These calculated values have been blurred a little, so none is exact

monoclinic HfO2 [P21/c], nearest-neighbor pair of a Mg_Hf substitution and C replacing an O atom by approximate HSE06 → binding energy (positive if they attract) (Fermi level at the conduction band's bottom) -1.51 eV
β-Ga2O3, Al_Ga-Ti_Ga complex by approximate HSE06 → ε(+1/0) referenced to the valence band edge 3.54 eV
monoclinic ZrO2, Cl on O's site next to N on O's site by approximate HSE06 (remark: the host may rearrange around Cl_O–N_O(+2)) → complex binding energy for total charge +2 0.45 eV
α-Al2O3, Si_Al substitution beside La replacing an Al atom by approximate HSE06 → binding energy with the Fermi level at mid-gap 0.21 eV
GaN, +3 state of mobile interstitial Al, wurtzite by approximate r2SCAN → migration barrier (within the (0 0 1) plane) 1.27 eV
4H-SiC [P63mc], nearest-neighbour pair of substitutional Mg on the Si site and a single C vacancy by approximate HSE06 → fixed-charge binding energy for Mg_Si(-2) + v_C(+1) → Mg_Si–v_C(-1) 2.79 eV
c-Si, As on Si's site next to P on Si's site by approximate HSE06 → reaction energy gain for As_Si(+1) + P_Si(+1) + e⁻ → As_Si–P_Si(+1) -0.65 eV